Values estimated by a neural network for known or invented materials (not simulated directly).

At the ML-r2SCAN meta-GGA level, Sr₂NiAu₃Pd₄ (P4̄m2) shows a cohesive energy E_c of 3.9 eV per atom.
According to ML-r2SCAN+rVV10, Sr₂CdWO₆ (P2₁/c) has a cohesive energy E_c of 5.8 eV per atom.